orthorhombic perovskite TbRhO3 by ML-r2SCAN+U => vibrational free energy (298 K) 36 meV/atom
C11H16O2S5 [P2_1, monoclinic], neutral carbon vacancy (V_C), in the carbon-rich limit by ML-DFT-r2SCAN => change of net moment -0.01 μB